Machine-learning estimates for possibly hypothetical materials

[ML-HSE06 with spin–orbit coupling] Zn0.3125Cd0.6875S0.4375Te0.5625/CdS interface on a (001) ZnTe substrate: predicted second layer's gap = 1.88 eV
[ML-HSE06 with spin–orbit coupling] InxGa1−xAs (x = 0.4375)/AlxGa1−xAs (x = 0.1875) interface on a (001) In0.375Al0.625As substrate: predicted second layer's gap = 1.07 eV
[ML-HSE06 with spin–orbit coupling] InxGa1−xAs (x = 0.4375)/AlxGa1−xAs (x = 0.8125) interface on a (001) InP substrate: predicted second layer's gap = 1.60 eV
[ML-HSE06 with spin–orbit coupling] Si0.625Ge0.25Sn0.125/Cd0.0625Mg0.9375S0.75Se0.25 on Si0.375Ge0.625(001): predicted second layer's gap = 3.60 eV